# Predictions of a model fitted to DFT for materials that may not exist

When Ga2GdNdO6 (#2) is calculated with ML-HSE06, the high-frequency relative permittivity is 4.0.
When amorphous In–Zn–Si–Ga–O (25.7 at.% In, 5.6 at.% Zn, 4.8 at.% Si, 4 at.% Ga and 59.8 at.% O) is calculated with ML-r²SCAN (remark: a learned potential made the glass), the static relative permittivity is 14.
We ran ML-r²SCAN+rVV10 with HSE06 band edges on monoclinic Lu2SiO5(10-1) grown on cubic Rb2SnCl6(100) and found that its valence-band edge of Lu2SiO5 above that of Rb2SnCl6 is 0.3 eV.
When a gadolinium dopant on a neodymium site (Gd_Nd) in Nd4Na5Si4O16F (#82) (in the growth that favours it most) is calculated with ML-r²SCAN with HSE06 band edges (remark: further charges may be stable), the defect formation energy E^f for a mid-gap Fermi level is -0.3 eV.
When FrAcS2O8 (#12) is calculated with ML-r²SCAN, the m_h* is 7 m_e.
We ran ML-r²SCAN+rVV10 with HSE06 band edges on a ruthenium dopant on a silicon site (Ru_Si) in CdAg2SiSe3S (#8) (in the growth that favours it most) (remark: further charges may be stable) and found that its defect formation energy E^f for a mid-gap Fermi level is 2.1 eV.
When 1L-InSe on an AuAl2(111) electrode is calculated with ML-r²SCAN+rVV10 with HSE06 band edges (remark: this method failed a lab check), the n-type Schottky barrier is 0.2 eV.
When CuGa3Al2Mg2O11 (#81) is calculated with ML-r²SCAN+U, the modulus of elasticity in shear is 79 GPa.
When interstitial oxygen (O_i) diffusion in Ti3O (#167) (path: the easiest) is calculated with ML-r²SCAN on a learned potential's paths, the migration energy is 2.0 eV.
When V3Rb3O8 (#164) is calculated with ML-r²SCAN+U, the electron effective mass m* is 9 m_e.
We ran ML-r²SCAN+rVV10 with HSE06 band edges on the CuAu(101)–LaAlO3(10−14) interface and found that its n-type Schottky barrier is 1.8 eV.
When amorphous Si–Mg–Sc–Ti–O–N (20.2 at.% Si, 7.1 at.% Mg, 6.4 at.% Sc, 3.7 at.% Ti, 58.9 at.% O and 3.8 at.% N) is calculated with an ML model of a learned potential, the dens. is 2.8 g/cm^3.
We ran ML-r²SCAN+rVV10 with HSE06 band edges on a molybdenum dopant on a lanthanum site (Mo_La) in Bi4Au3La3 (#220) (remark: further charges may be stable) and found that its (0/+1) donor level above the valence band is 0.3 eV.
We ran ML-r²SCAN on Ga4Sn3AgY2 (#12) and found that its formation energy is -0.3 eV/atom.
When cubic CdF2(111) grown on hexagonal Si3N4(0001) is calculated with ML-r²SCAN+rVV10 with HSE06 band edges, the valence-band edge of CdF2 above that of Si3N4 is -3.7 eV.
We ran ML-r²SCAN on the (10-11) surface of Ta8MnCu4Si2Te12 (P3m1) and found that its OH adsorption energy (r2SCAN) is -1.3 eV.
We ran ML-r²SCAN+rVV10 with HSE06 band edges on 1L-PbI2 on a TiN(110) electrode (remark: this method failed a lab check) and found that its n-type Schottky barrier is 0.6 eV.
We ran ML-r²SCAN on ZrCrAu5 (P4/mmm) and found that its predicted electronic band gap is 0.0 eV.
We ran ML-r²SCAN on tellurium in aluminum at 400 K and found that its ΔG_seg at grain boundaries is -1.1 eV.
When O migration by the vacancy mechanism in LaGaO3 (Ibca) (charge: -2, path: the easiest) is calculated with ML-r²SCAN on a learned potential's paths, the migration energy is 0.5 eV.
We ran ML-r²SCAN+rVV10 on tetragonal BaCu2O2(100)/hexagonal ZnS(10-10) [4H polytype] (remark: this method failed a lab check) and found that its work of separation (WoS) is 1.0 J m⁻².
We ran ML-r²SCAN on the TiCu2Al/Si(100) interface and found that its interface energy is 1.0 J m⁻².
When the (011) surface of Bi2GeS4 (Pnma) is calculated with ML-r²SCAN+rVV10, the surface energy is 0.4 J m⁻².
We ran ML-r²SCAN+rVV10 on 1L-MoS2 on a VN(100) electrode and found that its work of separation without relaxation is 0.7 J m⁻².
We ran ML-r²SCAN+rVV10 with HSE06 band edges on 1L-HfS2 on a Mo(100) electrode (remark: this method failed a lab check) and found that its n-type Schottky barrier is 0.4 eV.
We ran ML-r²SCAN with HSE06 band edges on Ru2P on SiGe(001) (remark: this method failed a lab check) and found that its n-type Schottky barrier is 0.7 eV.
When the Al(001)–MgF2(110) interface is calculated with ML-r²SCAN+rVV10 (remark: this method failed a lab check), the interfacial cleavage energy is 0.4 J m⁻².
We ran ML-r²SCAN+rVV10 on amorphous Ge20W47Te33 (remark: a learned potential made the glass) and found that its Young's modulus is 64 GPa.
When InBeY3S7 (#173) (at 300 K) is calculated with ML-r²SCAN, the κ_lat without phonon-isotope scattering is 1.6 W/(m K).
We ran ML-r²SCAN+rVV10 on FrAsCl6 (#7) and found that its predicted electronic band gap is 1.7 eV.
When amorphous GeTeSe (atomic ratio Ge:Te:Se = 33:31:36) is calculated with ML-r²SCAN+D3 (remark: a learned potential made the glass), the ΔE_f is -0.1 eV/atom.
We ran ML-r²SCAN+U on Fe4Ca3BaSi4O16 (#4) (at 300 K) and found that its κ_lat without phonon-isotope scattering is 1.9 W/(m K).